Estimates for ideal, clean interfaces

| Compound | Theory | Remark | W$_{sep}$ [J/m2] |
|---|---|---|---|
| NbGa$_{3}$ (112)/YIr$_{2}$ (110) interface | estimated r2SCAN+rVV10 | - | 3.6 |
| Fm-3m KBr(110) on Fm-3m Rb2O(110) | estimated r2SCAN+rVV10 | - | 0.7 |
| ZnGeN$_{2}$ (010)/BeSe (110) interface | estimated r2SCAN+rVV10 | - | 0.72 |
| hexagonal NbN (10-10)/BiInO$_{3}$ (100) interface | estimated r2SCAN+rVV10 | this method failed a lab check: work of separation | 1.28 |
| Ir$_{2}$P (111)/La$_{2}$O$_{2}$S (0001) interface | estimated r2SCAN+rVV10 | this method failed a lab check: work of separation | 1.64 |
| Fd-3m LaNi2(111) on F-43m AlSb(111)B | estimated r2SCAN+rVV10 | this method failed a lab check: work of separation | 2.73 |
| CaZn$_{2}$P$_{2}$ (0001)/HfS$_{3}$ (001) interface | estimated r2SCAN+rVV10 | - | 0.42 |
| Gd$_{3}$NbO$_{7}$ (010)/NaF (100) interface | estimated r2SCAN+rVV10 | - | 0.61 |
| HfRu (100)/Sc$_{2}$O$_{3}$ (100) interface | estimated r2SCAN+rVV10 | this method failed a lab check: work of separation | 1.88 |
| Zn(0001) on AlPO4(10−12) (berlinite structure) | estimated r2SCAN+rVV10 | this method failed a lab check: a work of adhesion's change between two substrates | 0.28 |
| CuAl$_{2}$ (110)/Nb$_{3}$B$_{2}$ (100) interface | estimated r2SCAN+rVV10 | - | 3.51 |
| MgPd (100)/CuSe$_{2}$ (101) interface | estimated r2SCAN+rVV10 | - | 2.26 |
| δ-NbN (100)/LiGa (111) interface | estimated r2SCAN+rVV10 | - | 1.3 |
| Pb (001) on Nb$_{2}$O$_{5}$ (100) (B-type pentoxide type) | estimated r2SCAN+rVV10 | this method failed a lab check: a work of adhesion's change between two substrates | 0.46 |
| P-31c Ti6O(0001) on Fm-3m TiN(100) | estimated r2SCAN+rVV10 | - | 3.11 |
| Fm-3m ZrN(100) on I4/mcm Mo5Ge3(100) | estimated r2SCAN+rVV10 | - | 1.92 |
| RuO$_{2}$ (101)/Ta$_{2}$N (11-2-1) interface | estimated r2SCAN+rVV10 | - | 4.5 |
| GdGaO$_{3}$ (100)/rhombohedral GeTe (11-20) interface | estimated r2SCAN+rVV10 | - | 0.52 |
| Pm-3m LuMg(110) on Pnma BaCu2S2(001) | estimated r2SCAN+rVV10 | this method failed a lab check: work of separation | 2.78 |
| Lu (0001)/SnS$_{2}$ (0001) interface | estimated r2SCAN+rVV10 | this method failed a lab check: work of separation | 4.45 |
| Bi$_{2}$Al$_{4}$O$_{9}$ (010)/AlP (110) interface | estimated r2SCAN+rVV10 | - | 0.79 |
| TiGe$_{2}$ (111)/Ti$_{3}$B$_{4}$ (001) interface | estimated r2SCAN+rVV10 | - | 3.06 |
| Ti$_{2}$C (110)/ScSb (100) interface | estimated r2SCAN+rVV10 | - | 2.11 |
| R-3m B(01-12) on Fm-3m K2PtCl6(100) | estimated r2SCAN+rVV10 | - | 0.68 |